Estimates, from a fitted model

For each compound: ML-estimated enthalpy of formation [eV/at.]; ML-estimated thermal conductivity [W/(m K)]; ML-estimated volume per atom [Å³/atom]; ML-estimated highest zone-center phonon frequency [cm⁻¹]
MgZr2: -0.05, 18.5, 23.1, 250
Ga3Se2: -0.53, 1.91, 22.6, 260
YTa14V10Mo9: -0.08, 23.2, 16.55, 310
Eu4Au3: -0.74, 5.4, 29.9, 130
Ba2CoSO6: -2.4, 2.19, 14.28, 1000
RhSi2: -0.50, 42.1, 14.69, 350
CuSn4 (P6_3/mmc, no. 194): -0.04, 35.0, 23.6, 160
CsPdBr4: -1.0, 0.75, 35.5, 270
AgPrF4: -3.3, 1.23, 14.90, 420
Nb2W3O14: -2.4, 3.66, 16.25, 1100
Cs(AgTe)2: -0.53, 2.56, 31.6, 150
HfAl0.78Zn2.22: -0.39, 35.5, 16.44, 290
Ba(BeP)2: -0.8, 4.01, 18.29, 560
Cu2NiMoO6: -1.4, 2.23, 12.27, 890
selenium tetrafluoride (SeF4): -1.7, 1.28, 15.68, 760
Fe7Ni2: 0.00, 64, 12.07, 290
WGa: -0.03, 21.3, 15.23, 280
YbSm3Tl9Pt: -0.46, 15.6, 25.8, 160
CsMnSiO6: -1.9, 2.45, 16.21, 1100
Ce3Mn3Rh4O15: -2.2, 3.59, 11.68, 680
ScZn3: -0.39, 40.2, 16.45, 250
CdSbSe2F: -1.0, 0.79, 23.0, 290
Ca7Ni3: -0.10, 17.9, 29.2, 210
beryllium arsenide (Be3As2): -0.28, 16.2, 14.31, 600
SmTa3O9: -3.3, 2.05, 12.44, 920
CsCeTl2Cl6 (Fm-3m, no. 225): -2.0, 0.474, 34.5, 250
Sr2PbS4: -1.5, 0.96, 26.3, 340
dimolybdenum phosphide (Mo2P): -0.45, 15.9, 14.11, 430
Pt2Sn (Fm-3m, no. 225): -0.45, 51, 18.06, 190
RuPd2: 0.06, 74, 14.29, 230
CeYSb2: -1.3, 2.17, 31.0, 160
Ca2O3: -2.7, 6.2, 13.24, 720